Approximate values from a learned model for possibly hypothetical materials:

ML-r2SCAN run on amorphous SiO2/HfO2 interface modified by an oxide layer of 75 at.% Sc and 25 at.% Ca on a cation basis (remark: a learned potential made the glass; this method failed a lab check; the HfO2 is largely crystalline) finished: gate threshold voltage shift = -0.33 V
an ML model of the study of a defect (r2SCAN, against HSE06's band edges) run on Al8SbP7 (No. 216), interstitial O (remark: further charges may be stable) finished: defect formation energy at mid-gap under the most favorable growth conditions = 2.6 eV
ML-r2SCAN+rVV10 run on yttrium(0001)/Sr-terminated orthorhombic perovskite-structured strontium hafnate (101) (remark: this method failed a lab check) finished: ideal work of separation (W_sep) = 1.4 J/m2
ML-r2SCAN run on Fe3B7O13I (Cm) finished: ε_inf = 3.6
ML-r2SCAN+rVV10 with HSE06 band edges run on chromium(110)/rock salt-structured strontium oxide (110) finished: n-type Schottky barrier height = 0.9 eV
ML-r2SCAN+rVV10 with HSE06 band edges run on Fd-3m LaRh2(110) on Pnma LaAsTe(101) (remark: this method failed a lab check) finished: n-type Schottky barrier height = 0.1 eV
ML-r2SCAN+rVV10 run on C8H6Cu2I2N2 (P21/c) finished: CBM effective mass = 5 m_e
ML-r2SCAN+rVV10 run on amorphous Zn78Ta14Ag8 oxide (remark: a learned potential made the glass) finished: energy of formation = -1.8 eV/atom
ML-HSE06 run on MgMoO4 (C2/m), I on O's site (remark: further charges may be stable) finished: (+/0) level relative to the valence band maximum = 3.4 eV
ML-r2SCAN+rVV10 run on glassy Te54Zr27S19 (remark: a learned potential made the glass) finished: mass density ρ_m = 5.1 g cm⁻³
ML-HSE06 on a learned potential's paths run on La4Pd2ThTe8 (No. 4), diffusion of interstitial La, path: the easiest finished: migration energy ΔE_m = 1.3 eV
ML-r2SCAN+rVV10 with HSE06 band edges run on Fm-3m NdSe(100) on I-42d CuBSe2(110) (remark: this method failed a lab check; 4f levels left out) finished: n-type Schottky barrier height = 1.1 eV
ML-HSE06 run on HgCu(CO3)F2 (No. 57) finished: ε_inf = 3.0
ML-r2SCAN+rVV10 run on Au2In4Te7 (C2), temperature: 300 finished: isotopically pure average lattice thermal conductivity at room temperature (r2SCAN, BTE) = 0.5 W/(m K)
ML-r2SCAN+rVV10 run on Ta2TlTe6 (C2/m), (110) surface finished: E_vac − E_F = 4.7 eV
ML-r2SCAN run on crystalline WBaLu2 on amorphous SiO2 (remark: a learned potential made the glass) finished: unrelaxed interfacial separation energy per unit area = 3.1 J/m2